Surrogate-model predictions

1. tetragonal Ga2AsP(100) [zincblende (110)] with a monoclinic SrNb2O6(010) overlayer: ML-r²SCAN+rVV10 ideal work of separation (W_sep) 0.61 J/m^2
2. cubic LaN(100) with a rhombohedral Ti5Al2C3(0001) overlayer: ML-r²SCAN+rVV10 (remark: this method failed a lab check: work of separation) ideal work of separation (W_sep) 2.38 J/m^2
3. hexagonal BeO(0001)A with a rhombohedral Zr3O(0001) overlayer: ML-r²SCAN+rVV10 (remark: this method failed a lab check: work of separation) ideal work of separation (W_sep) 3.09 J/m^2
4. Tl(0001)/In2O3(0001) (corundum structure): ML-r²SCAN+rVV10 (remark: this method failed a lab check: a work of adhesion's change between two substrates) separation work 1.08 J/m^2